Surrogate-model predictions

[estimated r2SCAN+rVV10] orthorhombic Ir3Si4(100)/hexagonal Re(10-10) interface: work of separation = 4.25 J/m²
[estimated r2SCAN+rVV10] I4/mcm Cr5B3(001) on Fm-3m Cu(100): work of separation = 4.11 J/m²